However they are worded, all statements below give machine-learned estimates of the named method's results, not calculations or measurements. Some random noise has been added.

ML-r2SCAN meta-GGA puts the segregation energy per dopant atom for a single Ag interstitial at the boundary between Si(111) and a film of Hf5Si3 (remark: an idealized interface) at -1.4 eV.
The binding energy (positive if they attract) (between neutral defects) obtained with ML-HSE06 hybrid DFT for Cr in an interstitial position adjacent to substitutional Be in diamond-cubic germanium is 1.8 eV.
Within the ML-r2SCAN meta-GGA approximation, the work of adhesion (energy per area to part the interface into relaxed surfaces, leaving the impurity where the energy is lower) for an overlayer of Ba(110) on TaN-terminated Ta2N(10-11) with 4.2e14 atoms/cm² of B at the buried interface (remark: not checked against measurements) takes the value 1.5 J m⁻².
When Mg on a host lattice site at the interface of Ge(001) with an overlayer of Cu (remark: an idealized interface) is treated with ML-r2SCAN meta-GGA, the interfacial segregation energy (energy at the preferred interface site, taking the semiconductor interior as zero) is -1.37 eV.
According to ML-HSE06 hybrid DFT, the cumulative binding energy for a dopant-vacancy complex of composition SGa3V in silicon-I (remark: all defects neutral) equals about 6.8 eV.
We consider the Ag(111)/Ni2Si(210) interface after the addition of O impurities at 1.2e15 cm⁻² (remark: not checked against measurements), for which the ML-r2SCAN meta-GGA separation energy per unit area (after relaxation, impurity kept on the side that minimizes the energy) is 0.78 J m⁻².
For a system consisting of the complex formed by a Si substitutional on O and an Al substitutional on Ga in monoclinic gallia, the ML-HSE06 hybrid DFT binding energy (positive means attraction) for neutral pair from neutral constituents is -0.22 eV.
Checked the ML-HSE06 hybrid DFT trapping energy (energy released when the neutral cluster binds one more neutral interstitial) for the Co interstitial trapped by a vacancy with one Mg on neighbouring lattice sites in Si and got 2.5 eV.
The ML-r2SCAN meta-GGA value of the relaxed separation work (lower of the values for leaving the impurity on the film or on the substrate) for La(111) in contact with B-terminated Ta2B(001) across an interface containing a sheet density of 1.4e15 S atoms per cm² (remark: not checked against measurements) is 0.12 J m⁻².
In ML-HSE06 hybrid DFT, the overall binding energy associated with a complex of one vacancy and three As and one S on adjoining lattice sites in diamond cubic Si (Fd-3m) (remark: all defects neutral) is 8.1 eV.
Turning to the Bi(0001)/Al-terminated Nb2AlC(0001) stack with 1.86 ML of H between the layers (remark: this method has passed no lab check, and failed one on pairs that react), the ML-r2SCAN+rVV10 film-substrate work of separation (including relaxation, with the impurity remaining on the surface where it is more stable) amounts to 0.5 J m⁻².
